A fitted model's guesses:

When Co(0001) on B-terminated aluminium diboride-type HfB₂(0001) is calculated with ML-r2SCAN+rVV10 (remark: this method failed a lab check), the interfacial work of separation is 5.01 J m-2.

When CuAu(101) on LaInO3(100) (orthorhombic perovskite structure) is calculated with ML-r2SCAN+rVV10 (remark: this method failed a lab check), the interfacial work of separation is 1.22 J m-2.

We ran ML-r2SCAN+rVV10 on CuZn(110) on WC-terminated ζ-Fe2N-type W₂C(110) (remark: this method failed a lab check) and found that its interfacial work of separation is 3.26 J m-2.

When Mo(110) on Ta-terminated TaN(101̄1) (tungsten carbide type) is calculated with ML-r2SCAN+rVV10 (remark: this method failed a lab check), the interfacial work of separation is 4.74 J m-2.

We ran ML-r2SCAN+rVV10 on Pt₃Sn(111) on cubic perovskite-type KMgF₃(110) (remark: this method failed a lab check) and found that its interfacial work of separation is 0.51 J m-2.

When La(001) on TaN-terminated ε-Fe2N-type Ta₂N(1̄21̄1) is calculated with ML-r2SCAN+rVV10 (remark: this method failed a lab check), the interfacial work of separation is 2.66 J m-2.

We ran ML-r2SCAN+rVV10 on Al(111) on β-NaFeO2-type LiGaO₂(100) (remark: this method failed a lab check) and found that its interfacial work of separation is 1.88 J m-2.

When Cu3Au(111) on YF3(001) (β-YF3 structure) is calculated with ML-r2SCAN+rVV10 (remark: this method failed a lab check), the interfacial work of separation is 0.59 J m-2.